junction between Si0.375Ge0.625 and In0.1875Ga0.8125As0.875P0.125 on GaAs(001) by ML-HSE06+SOC => predicted first layer's gap 0.88 eV
ZnSe/ZnS0.3125Se0.6875 on Zn0.625Mg0.375Se(001) by ML-HSE06+SOC => predicted first layer's gap 2.18 eV
junction between Zn0.75Mg0.25S and Al0.125Ga0.875As0.9375Sb0.0625 on InP(001) by ML-HSE06+SOC => predicted first layer's gap 2.43 eV
junction between InAs0.75P0.25 and Cd0.5625Mg0.4375Se on InP(001) by ML-HSE06+SOC => predicted first layer's gap 0.57 eV
junction between Hg0.375Zn0.5Cd0.125Te and CdTe on InAs(110) by ML-HSE06+SOC => predicted first layer's gap 0.90 eV
junction between CdS0.3125Se0.6875 and Al0.625Ga0.375As0.8125P0.1875 on GaAs(110) by ML-HSE06+SOC => predicted first layer's gap 1.43 eV
junction between Al0.0625Ga0.9375Sb and Zn0.625Mg0.375Se0.25Te0.75 on InP(001) by ML-HSE06+SOC => predicted first layer's gap 0.70 eV
junction between Zn0.3125Cd0.6875S and AlAs on Hg0.0625Mg0.9375S(110) by ML-HSE06+SOC => predicted first layer's gap 2.39 eV
junction between In0.1875Al0.6875Ga0.125As and Al0.375Ga0.625As0.875P0.125 on GaAs(110) by ML-HSE06+SOC => predicted first layer's gap 1.74 eV
junction between In0.25Ga0.75As and GaP0.25Sb0.75 on AlAs0.3125P0.6875(001) by ML-HSE06+SOC => predicted first layer's gap 1.00 eV
junction between In0.375Ga0.625As and In0.4375Al0.4375Ga0.125As on In0.75Al0.25P(110) by ML-HSE06+SOC => predicted first layer's gap 0.77 eV
junction between InAs0.125P0.875 and In0.5625Al0.4375As on In0.625Al0.375As(001) by ML-HSE06+SOC => predicted first layer's gap 1.20 eV